Task: estimate the ML-r2SCAN+rVV10 with HSE06 band edges result for cubic NaCl (110) on a cubic AlP (110) substrate, fit 2.
Answer: VBM of NaCl relative to AlP -3.41 eV

Q: What does ML-HSE06 + SOC give for AlAs/In0.5Ga0.5As0.3125Sb0.6875, (001) orientation, at the in-plane lattice constant of InP (remark: this method failed a lab check)?
A: The VBM of AlAs relative to In0.5Ga0.5As0.3125Sb0.6875 is -1.19 eV.

Q: What does ML-r2SCAN+rVV10 with HSE06 band edges give for half-Heusler VFeSb (110) on a trirutile MgSb2O6 (001) substrate?
A: The VBM of VFeSb relative to MgSb2O6 is 2.30 eV.

Q: What does ML-r²SCAN give for Ca8Ge7PO24 (space group P-1)?
A: The predicted band gap is 0.00 eV.

Q: What does ML-r²SCAN give for ReSi on an InP (100) substrate?
A: The specific interfacial energy is 1.39 J/m².

Task: estimate the ML-HSE result for amorphous As29Sb5Se66 (remark: a learned potential made the glass).
Answer: predicted gap without tail states 2.08 eV

Q: What does an ML model of an optimally tuned hybrid with spin-orbit coupling give for NpCuTlS3 (space group Cmcm, #63)?
A: The predicted band gap is 1.74 eV.

Q: What does ML-r²SCAN give for K3NSeO3 (space group R3c, #161)?
A: The effective mass of holes is 20.8 m₀.

Task: estimate the ML-HSE result for K2NbNpO6 (space group I4/mmm).
Answer: predicted band gap 2.47 eV

Task: estimate the ML-r2SCAN with HSE06 band edges result for Nb on SiGe(110) (remark: this method failed a lab check).
Answer: electron barrier height 0.59 eV

Task: estimate the ML-r²SCAN result for MoBe4N4 (space group C222, #21).
Answer: predicted band gap 1.17 eV

Task: estimate the ML-r²SCAN result for MoHg2O5 (space group P1, #1).
Answer: predicted band gap 2.30 eV

Q: What does ML-r²SCAN give for Cu82Nb8Ti6B4 glass (remark: a learned potential made the glass; the modulus is about 15% above a fully relaxed glass's)?
A: The E is 97 GPa.

Task: estimate the ML-r2SCAN+rVV10 with HSE06 band edges result for the Ru (0001)/rock salt-structured KBr (110) interface.
Answer: electron barrier height 2.08 eV

Q: What does ML-r²SCAN give for PtCeSi (space group Aea2, #41)?
A: The predicted band gap is 0.00 eV.

Q: What does ML-r2SCAN+D3 give for Te34Cu23Si21Ge14S8 glass (remark: a learned potential made the glass)?
A: The energy of formation is -0.17 eV per atom.

Task: estimate the ML model of a dielectric-dependent hybrid + SOC result for SrHf0.25Sn0.75O3/LaScO3 on SrZrO3(001) (remark: this method failed a lab check).
Answer: CBM of LaScO3 relative to SrHf0.25Sn0.75O3 1.59 eV

Task: estimate the ML-r2SCAN with HSE06's shift result for amorphous La56Si25Sc19 oxide (remark: a learned potential made the glass; this method failed a lab check).
Answer: predicted Tauc optical gap 5.63 eV

Task: estimate the ML-r²SCAN result for amorphous Al61Sr24La15 oxide (remark: a learned potential made the glass).
Answer: zero-frequency dielectric constant 11.8

Task: estimate the ML-HSE result for RbCuPaS3 (space group Cmcm).
Answer: predicted band gap 2.28 eV

Q: What does ML-r²SCAN give for ErGa3 on SiGe(001)?
A: The specific interfacial energy is 0.54 J/m².

Task: estimate the ML-r2SCAN+rVV10 result for monolayer MoSe2 on Zn(10-10).
Answer: unrelaxed W_sep 0.43 J/m²

Task: estimate the ML-r2SCAN+rVV10 result for Sc7CuSi2Rh (space group P6/mmm).
Answer: E_form -0.58 eV per atom

Task: estimate the ML-r2SCAN+rVV10 result for BaO-doped ZrO2 glass (20 mol% BaO) (remark: a learned potential made the glass).
Answer: E 104 GPa